However they are worded, all statements below give machine-learned estimates of the named method's results, not calculations or measurements. Some random noise has been added.

Result for the Se_Ge substitutional defect at the CaSi/Ge(001) interface (remark: an idealized interface), ML-r²SCAN level, interface segregation energy (lowest-energy interface site minus semiconductor bulk site): about -4.9 eV.
The E_b for neutral defects (energy cost of separating the pair) obtained with ML-HSE06 for the Se_C–Nb_i pair in C (Fd-3m, #227) is 1.2 eV.
We report the ML-r²SCAN segregation energy for the Sc3Si5/Si(001) interface with the N_Si substitutional defect (remark: an idealized interface) as -3.2 eV.
Property: work of adhesion (energy per area to part the interface into relaxed surfaces, leaving the impurity where the energy is lower); system: a film of Ni(111) on Ti-terminated Ti3AlC2(0001) with 6.2e14 atoms/cm² of N at the interface (remark: not checked against measurements); ML-r²SCAN value: 3.4 J m-2.
Applied to the Au(111)/CoSi(110) stack with an amount of Ti equivalent to 0.73 ML between the layers (remark: not checked against measurements), ML-r²SCAN gives the separation energy per unit area (after relaxation, impurity kept on the side that minimizes the energy) as 3.0 J m-2.
Question: For the Nb5Si3/Ge(111) interface with a substitutional Al atom (remark: an idealized interface), what is the segregation energy in ML-r²SCAN? Answer: -0.8 eV.
For one Hf atom in an interstitial position at the Lu/Si(111) interface (remark: an idealized interface), we find the ML-r²SCAN dopant segregation energy to be -3.5 eV.
